Estimated by a model fitted to DFT

pyrite-type PdAs₂(110) covered by CsCl-type LiTl(110); surrogate r2SCAN+rVV10; ideal work of separation: 1.44 J/m2
Pm-3n W(100) on I4/mcm Zr2Ni(101); surrogate r2SCAN+rVV10; ideal work of separation: 4.84 J/m2
cubic CuI(100) covered by cubic LaRu₂(100); surrogate r2SCAN+rVV10 (remark: this method failed a lab check: work of separation); ideal work of separation: 1.71 J/m2
Ag(001)/HfSi₂(111) (C49 type); surrogate r2SCAN+rVV10 (remark: this method has passed no lab check, and failed one on pairs that react); ideal work of separation: 1.98 J/m2
Im-3m Nb(100) on Cmcm Pd3Te2(110); surrogate r2SCAN+rVV10; ideal work of separation: 3.88 J/m2
rock-salt NiO(100) covered by orthorhombic VB(010); surrogate r2SCAN+rVV10 (remark: this method failed a lab check: work of separation); ideal work of separation: 3.58 J/m2
cubic SrTiO₃(110) covered by cubic V₃Ge(110); surrogate r2SCAN+rVV10 (remark: this method failed a lab check: work of separation); ideal work of separation: 2.57 J/m2
Ag(111)/TiC(110) (rock salt type); surrogate r2SCAN+rVV10 (remark: this method has passed no lab check, and failed one on pairs that react); ideal work of separation: 2.46 J/m2
rhombohedral RbErO₂(0001) covered by hcp Tl(0001); surrogate r2SCAN+rVV10 (remark: this method failed a lab check: work of separation); ideal work of separation: 0.33 J/m2
B2 ErMg(100) covered by rock-salt ThP(100); surrogate r2SCAN+rVV10; ideal work of separation: 1.9 J/m2
palmierite-type Ba₃P₂O₈(0001) covered by tetragonal W₅Si₃(101); surrogate r2SCAN+rVV10 (remark: this method failed a lab check: work of separation); ideal work of separation: 0.79 J/m2
Pm-3m TiRu(110) on Pnnm NiSb2(101); surrogate r2SCAN+rVV10; ideal work of separation: 2.67 J/m2
Cu(111) on BN(110) (zinc blende structure); surrogate r2SCAN+rVV10 (remark: this method failed its lab check); ideal work of separation: 1.25 J/m2
Cu(001) on Si3N4(10−10) (β-silicon nitride structure); surrogate r2SCAN+rVV10 (remark: this method failed its lab check); ideal work of separation: 1.96 J/m2
I4/mmm TiAl3(101) on Fm-3m Cu(100); surrogate r2SCAN+rVV10; ideal work of separation: 3.24 J/m2
orthorhombic Y₃Ge₅(001) covered by B2 PrMg(100); surrogate r2SCAN+rVV10; ideal work of separation: 2.18 J/m2
Fd-3m NdPt2(110) on I4/mmm Ca4Sb2O(001); surrogate r2SCAN+rVV10 (remark: this method failed a lab check: work of separation); ideal work of separation: 1.5 J/m2
Pm-3m FeNi3(110) on Pnma Co2Si(100); surrogate r2SCAN+rVV10; ideal work of separation: 5.29 J/m2
orthorhombic YGe(010) covered by tetragonal Zr₃Te(110); surrogate r2SCAN+rVV10; ideal work of separation: 2.84 J/m2
orthorhombic GdAlO₃(100) covered by orthorhombic GeAsSe(001); surrogate r2SCAN+rVV10; ideal work of separation: 0.31 J/m2
hexagonal Ru(101̄1) covered by cubic ZrC(100); surrogate r2SCAN+rVV10; ideal work of separation: 3.61 J/m2
monoclinic Ti₈Se₃(001) covered by tetragonal Hf₂Si(101); surrogate r2SCAN+rVV10; ideal work of separation: 2.93 J/m2
tetragonal CuInSe₂(110) covered by tetragonal TaAs(001); surrogate r2SCAN+rVV10 (remark: this method failed a lab check: work of separation); ideal work of separation: 2.14 J/m2
β-SiB₃(110) covered by hexagonal Sm(0001); surrogate r2SCAN+rVV10 (remark: this method failed a lab check: work of separation); ideal work of separation: 3.32 J/m2
orthorhombic ScAlN₂(100) [wurtzite (11-20)] covered by rhombohedral Al₆Ge₅(101̄1); surrogate r2SCAN+rVV10; ideal work of separation: 2.12 J/m2
tetragonal ZnCN₂(100) covered by cubic CoAl(100); surrogate r2SCAN+rVV10 (remark: this method failed a lab check: work of separation); ideal work of separation: 1.99 J/m2
cubic ZrIr₃(100) covered by tetragonal Zr₃Si(100); surrogate r2SCAN+rVV10; ideal work of separation: 5.53 J/m2
monoclinic Cu₂SiS₃(010) covered by hexagonal Mn₅Ge₃(101̄0); surrogate r2SCAN+rVV10 (remark: this method failed a lab check: work of separation); ideal work of separation: 1.25 J/m2
monoclinic Hf₂Te(100) covered by orthorhombic HfSi₂(010); surrogate r2SCAN+rVV10; ideal work of separation: 2.59 J/m2
cubic HfB₁₂(110) covered by cubic VH₂(111); surrogate r2SCAN+rVV10; ideal work of separation: 3.2 J/m2
trigonal NiTe₂(0001) covered by MAX-phase Zr₂InN(0001); surrogate r2SCAN+rVV10; ideal work of separation: 2.71 J/m2
rhombohedral GaF₃(101̄4) covered by cubic Ta₃Al₂C(110); surrogate r2SCAN+rVV10 (remark: this method failed a lab check: work of separation); ideal work of separation: 2.26 J/m2